About these data: all values are estimated by a machine-learned model of the named method and are neither calculated nor measured. Some random noise has been added.

Using ML-predicted HSE06, we find that the binding energy (drop in energy from two distant neutral defects to one neutral pair) for the 1NN complex of substitutional S on the O site with the Zn_i defect in hafnon, HfSiO4 is about 0.7 eV.
For the pair binding strength (energy by which the neutral pair lies below its separate neutral constituents) of the S_i defect paired with Au at an interstitial site at nearest-neighbour distance in polar orthorhombic HfO2, ML-predicted HSE06 yields about 1.75 eV.
Our ML-predicted HSE06 estimate of the pair binding energy (neutral charge states, negative if unbound) for θ-Al2O3 containing Se occupying one O site and the Ag_i defect as nearest neighbours is -0.8 eV.
In this work, the pairwise binding energy for F on the O sublattice paired with Sr at a site normally held by In at nearest-neighbour distance in bixbyite In2O3 (remark: all defects neutral) at the ML-predicted HSE06 level is 2.9 eV.
The short answer is that the ML-predicted HSE06 neutral-state binding energy for the Li interstitial adjacent to Te on the O sublattice in In2O3 is -0.3 eV.
With the ML-predicted HSE06 functional, the neutral complex binding energy for F on the S sublattice paired with one F atom adsorbed on the sheet at nearest-neighbour distance in monolayer WS2 works out to 2.0 eV.
ML-predicted HSE06 | one Y atom in place of a host Hf atom adjacent to Si at a site normally held by O in monoclinic HfO2 | defect-pair binding energy (all species neutral, positive for attraction) | about 1.13 eV
In this work, the neutral binding energy (referenced to the two isolated neutral defects, positive if pairing is favoured) for the Re-on-Ga substitution directly beside Ge substituting for Ga in crystalline InGaZnO4, with Ga and Zn ordered in rows at the ML-predicted HSE06 level is 0.1 eV.
Question: For a complex of interstitial Co and interstitial vanadium at nearest-neighbour separation in Si2N2O, what is the binding energy (neutral pair relative to its separate neutral parts, positive if bound) in ML-predicted HSE06? Answer: 2.68 eV.
Result for a defect pair in GeO2 (P3121) with the Si_O substitutional defect next to Al substituting for Ge, ML-predicted HSE06 level, binding energy (energy released when two neutral defects form a neutral pair): 1.9 eV.
We report the ML-predicted HSE06 binding energy (drop in energy from two distant neutral defects to one neutral pair) for the first-neighbour pair formed by one W atom in place of a host Sn atom and vanadium at an interstitial site in SnO2 as 1.7 eV.
The pairing energy (isolated neutral defects minus neutral pair, positive if bound) that ML-predicted HSE06 assigns to La substituting for Ti directly beside Ca on the Ti sublattice in SrTiO3 is -0.9 eV.
For the first-neighbour pair formed by the Nb_i defect and one As atom in place of a host O atom in MgO (Fm-3m), the ML-predicted HSE06 neutral-state binding energy is about 6.70 eV.
